{"compound": "ScTiCu4Al2", "space_group": "I41/amd, tetragonal", "system": "(1 1 4)-oriented surface", "method": "an ML model of the study of adsorption in HSE06 (starting from r2SCAN's structures)", "adsorption energy of F by HSE06 [eV]": -2.2}
{"compound": "SrMg2Al17Zn2Ag", "space_group": "Pmm2, orthorhombic", "method": "ML-DFT (r2SCAN)", "energy of formation [eV per atom]": 0.0}
{"compound": "a-Al-Sr-O (cation ratio Al:Sr = 96:4)", "method": "ML-r2SCAN+rVV10", "remark": "a learned potential made the glass", "density [g/cm³]": 3.2}
{"compound": "Bi3Ga5S12", "space_group": "C2/m, monoclinic", "system": "S-on-Ga antisite (S(Ga))", "method": "ML-r2SCAN with HSE06 band edges", "remark": "further charges may be stable", "transition level above valence band (0/-1) [eV]": 0.9}